ML estimates

formula, functional, remark, estimated optical band gap Eg from the Tauc plot [eV]
a-Ti24.2Nb3.2Ta2.9Zr1.9O67.7, ML-r2SCAN with HSE06's shift, a learned potential made the glass; this method failed a lab check, 4.06
Hf0.63Al0.28Lu0.09O1.815 glass, ML-r2SCAN with HSE06's shift, a learned potential made the glass; this method failed a lab check, 5.61
"HfAlOxNy glass (Hf:Al = 80:20, O:N = 57:43)", ML-r2SCAN with HSE06's shift, a learned potential made the glass; this method failed a lab check, 3.49
Hf0.77Si0.13Ti0.1O2 glass, ML-r2SCAN with HSE06's shift, a learned potential made the glass; this method failed a lab check, 4.42